SrTi6O13 (space group No. 2) by ML-r²SCANh → static dielectric constant 48.2
GaAlTeSe2 (space group No. 9), Ga_{i} by ML-r²SCAN with HSE06 band edges (remark: further charges may be stable) → transition level above valence band (+1/0) 1.91 eV
La2Zn5Ru4Pt6 (space group No. 69) by ML-r2SCAN → formation energy -0.51 eV per atom
CuZn2AlSe4 (space group No. 121) by ML-r2SCAN → mean linear thermal expansion at 300 K 8.6 ppm/K